# Estimates from a network trained on simulations for materials that may not exist

When the Ti-terminated Ti3SiC2 (0001)–Pd (001) interface is calculated with ML-r2SCAN+rVV10 (remark: this method failed a lab check), the work of separation W_sep is 5.77 J/m².
We ran ML-r2SCAN+rVV10 on the HfSi2 (101)–V (110) interface (remark: this method failed a lab check) and found that its work of separation W_sep is 4.28 J/m².
We ran ML-r2SCAN+rVV10 on the SnO2 (101)–In (101) interface (remark: this method failed a lab check) and found that its work of separation W_sep is 1.40 J/m².
When the ZnF2 (110)–K (110) interface is calculated with ML-r2SCAN+rVV10 (remark: this method failed a lab check), the work of separation W_sep is 0.97 J/m².
When the SrMoO3 (110)–Ir (111) interface is calculated with ML-r2SCAN+rVV10 (remark: this method failed a lab check), the work of separation W_sep is 2.17 J/m².
We ran ML-r2SCAN+rVV10 on the N-terminated Ta2N (−12−11)–Ti (0001) interface (remark: this method failed a lab check) and found that its work of separation W_sep is 4.82 J/m².
When Ru(0001) on Ti-ended CaTiO3(010) (orthorhombic perovskite structure) is calculated with ML-r2SCAN+rVV10 (remark: this method failed a lab check), the work of separation W_sep is 1.87 J/m².
When the Ni2B (101)–Cd (0001) interface is calculated with ML-r2SCAN+rVV10 (remark: this method failed a lab check), the work of separation W_sep is 2.45 J/m².
We ran ML-r2SCAN+rVV10 on Al(001) on RuO2(101) (rutile structure) (remark: this method failed a lab check) and found that its work of separation W_sep is 3.77 J/m².
We ran ML-r2SCAN+rVV10 on the W-terminated WC (0001)–Ti (0001) interface (remark: this method failed a lab check) and found that its work of separation W_sep is 5.27 J/m².
We ran ML-r2SCAN+rVV10 on Ti(0001) on Na2O(111) (antifluorite structure) (remark: this method failed a lab check) and found that its work of separation W_sep is 0.74 J/m².
When the WSi2 (001)–Mg (0001) interface is calculated with ML-r2SCAN+rVV10 (remark: this method failed a lab check), the work of separation W_sep is 2.16 J/m².
When the VC (001)–Cu (001) interface is calculated with ML-r2SCAN+rVV10 (remark: this method failed a lab check), the work of separation W_sep is 2.47 J/m².
When the AlF3 (10−10)–Sb (0001) interface is calculated with ML-r2SCAN+rVV10 (remark: this method failed a lab check), the work of separation W_sep is 0.19 J/m².
When the Si-terminated La2SiO5 (010)–Pb (111) interface is calculated with ML-r2SCAN+rVV10 (remark: this method failed a lab check), the work of separation W_sep is 0.45 J/m².
We ran ML-r2SCAN+rVV10 on Ni(111) on BaSO4(001) (baryte structure) (remark: this method failed a lab check) and found that its work of separation W_sep is 0.56 J/m².
We ran ML-r2SCAN+rVV10 on the TaN-terminated ε-TaN-type TaN (0001)–AgMg (110) interface (remark: this method failed a lab check) and found that its work of separation W_sep is 2.06 J/m².
When the C-terminated W2C (110)–Ni (111) interface is calculated with ML-r2SCAN+rVV10 (remark: this method failed a lab check), the work of separation W_sep is 3.71 J/m².
We ran ML-r2SCAN+rVV10 on the zinc blende-type SiC (110)–RuAl (110) interface (remark: this method failed a lab check) and found that its work of separation W_sep is 3.61 J/m².
When the tetragonal zirconia-type ZrO2 (001)–K (110) interface is calculated with ML-r2SCAN+rVV10 (remark: this method failed a lab check), the work of separation W_sep is 0.57 J/m².
We ran ML-r2SCAN+rVV10 on the ZrO2-terminated BaZrO3 (001)–Ca (001) interface (remark: this method failed a lab check) and found that its work of separation W_sep is 1.27 J/m².
When the SrO-terminated SrTiO3 (001)–RuAl (110) interface is calculated with ML-r2SCAN+rVV10 (remark: this method failed a lab check), the work of separation W_sep is 0.95 J/m².
When the Al-terminated Ti2AlC (0001)–Ca (001) interface is calculated with ML-r2SCAN+rVV10 (remark: this method failed a lab check), the work of separation W_sep is 1.48 J/m².
When the SrMoO4 (112)–Pt (111) interface is calculated with ML-r2SCAN+rVV10 (remark: this method failed a lab check), the work of separation W_sep is 0.74 J/m².